O vacancy in Pb3W2O9 in C2/c (in the growth that favours it most) was studied in ML-r²SCAN with HSE06 band edges (remark: further charges may be stable), where its defect formation energy at mid-gap equals 0.24 eV.
Within ML-r2SCAN, VSn$_2$ deposited on diamond(001) is found to have a γ$_{int}$ of 4.12 J/m^2.
Ca4 F17 Ni5 O1 in No. 95 was studied in ML-r²SCAN+U, where its predicted band gap equals 1.67 eV.
Ba1 Hf1 Pt2 Sb1 Sn1 in No. 164 was studied in ML-r²SCAN+rVV10, where its B$_0$ equals 90 GPa.
Within ML-r²SCAN+rVV10 with HSE06 band edges, a RuO$_2$(100) contact to monoclinic ZrO$_2$(11$\bar{1}$) (remark: this method failed a lab check) is found to have a barrier height Φ$_{Bn}$ of 2.95 eV.
Ac4 Ce1 K3 Na3 Np1 Te12 in No. 156 was studied in ML-r²SCAN+rVV10, where its enthalpy of formation equals -1.61 eV atom⁻¹.
Ba1 Co6 Si4 Sr1 in No. 191 was studied in ML-r2SCAN, where its plasma energy ħω_p equals 3.27 eV.
Nb3Rh on AlGaN2(000-1) was studied in ML-r²SCAN with HSE06 band edges (remark: this method failed a lab check), where its barrier height Φ$_{Bn}$ equals 1.73 eV.